Im-3m W(100) on P63mc MgTe(10-10) by ML-r2SCAN+rVV10 with HSE06 band edges (remark: this method failed a lab check) => electron barrier 1.3 eV
B2 HoRh(110)/hexagonal NaO(10-10) Schottky contact by ML-r2SCAN+rVV10 with HSE06 band edges (remark: this method failed a lab check; 4f levels left out) => electron barrier 0.9 eV
tetragonal Ti₅Te₄(100)/orthorhombic CaTiO₃(100) Schottky contact by ML-r2SCAN+rVV10 with HSE06 band edges (remark: this method failed a lab check) => electron barrier 0.2 eV
P21/m Pt6Si5(001) on Pnma GeTe(100) by ML-r2SCAN+rVV10 with HSE06 band edges (remark: this method failed a lab check) => electron barrier 0.3 eV
Pm-3m ErMg(111) on R-3m Bi2Te3(0001) by ML-r2SCAN+rVV10 with HSE06 band edges (remark: this method failed a lab check; 4f levels left out) => electron barrier -0.5 eV
P4/mmm NbRu(101) on Fm-3m CeO2(110) by ML-r2SCAN+rVV10 with HSE06 band edges (remark: this method failed a lab check) => electron barrier 0.7 eV
P4/mmm CoPt(101) on Fm-3m PbSe(110) by ML-r2SCAN+rVV10 with HSE06 band edges (remark: this method failed a lab check) => electron barrier -0.3 eV
Cmcm TiSi2(010) on Pc Ag2ZnSiO4(010) by ML-r2SCAN+rVV10 with HSE06 band edges (remark: this method failed a lab check) => electron barrier 0.1 eV
cubic YH₂(110)/cubic ZrO₂(110) Schottky contact by ML-r2SCAN+rVV10 with HSE06 band edges (remark: this method failed a lab check) => electron barrier 0.8 eV
face-centered cubic Ag(110)/orthorhombic CaSO₄(001) Schottky contact by ML-r2SCAN+rVV10 with HSE06 band edges (remark: this method failed a lab check) => electron barrier 3.6 eV
Fd-3m Pd13Te3(100) on I4/mmm Ca2ZnN2(110), fit 2 by ML-r2SCAN+rVV10 with HSE06 band edges (remark: this method failed a lab check) => electron barrier 0.6 eV
cubic Ta₃Al₂C(100)/rhombohedral Sb₂Te₂Se(0001) Schottky contact by ML-r2SCAN+rVV10 with HSE06 band edges (remark: this method failed a lab check) => electron barrier -0.1 eV
antifluorite Rh₂P(110)/rhombohedral LaAlO₃(0001) Schottky contact by ML-r2SCAN+rVV10 with HSE06 band edges (remark: this method failed a lab check) => electron barrier 1.8 eV
hexagonal Hf(10-11)/trigonal GeO₂(10-10) Schottky contact by ML-r2SCAN+rVV10 with HSE06 band edges (remark: this method failed a lab check) => electron barrier 0.3 eV
Fm-3m Cu(100) on Fddd BaAu2P4(011) by ML-r2SCAN+rVV10 with HSE06 band edges (remark: this method failed a lab check) => electron barrier 0.4 eV
tetragonal Zr₂Ni(110)/orthorhombic SiS₂(010) Schottky contact by ML-r2SCAN+rVV10 with HSE06 band edges (remark: this method failed a lab check) => electron barrier 1.9 eV